These notes report only estimates from a machine-learned model of what the named methods would give, not calculations or measurements. Some random noise has been added.

For the interstitial detachment energy (cost of moving the added interstitial far from the cluster, all species neutral) for a vacancy decorated with two Sn on adjacent substitutional sites in diamond-cubic germanium with an extra F atom between lattice sites attached, the ML-HSE06 value is 1.46 eV.
The vacancy-dopant cluster binding energy (amount by which the neutral cluster lies below all its isolated neutral parts) obtained with ML-HSE06 for a vacancy whose nearest neighbours include two Sn and one Sb in diamond-cubic germanium is 2.5 eV.
As for the RuAl(110)/NaCl(110) (rock salt type) interface with B at 0.17 monolayer coverage (remark: not checked against measurements), the relaxed work of separation (cost per unit area of detaching the film, with the impurity on the more favourable face) with ML-r2SCAN comes out at 0.34 J/m^2.
As for substitutional C at the ScRh₃/Si(110) interface (remark: an idealized interface), the interface segregation energy with ML-r2SCAN comes out at -1.3 eV.
Entry for one Ag atom in an interstitial position located at the Ge(001)/TiSi₂ boundary (remark: an idealized interface): ML-r2SCAN segregation energy (negative when the best interface site is more stable than a site inside the semiconductor) = -2.2 eV.
